* CsBa5Ge4 in Pmma: ML-r2SCAN meta-GGA electron-phonon resistivity at 300 K 208 μΩ cm
* GaAs0.25Sb0.75/In0.75Al0.25As heterojunction, coherently strained to (001)-oriented InP: ML-HSE06 with spin–orbit coupling (remark: this method failed a lab check) conduction-band offset (In0.75Al0.25As minus GaAs0.25Sb0.75) -0.46 eV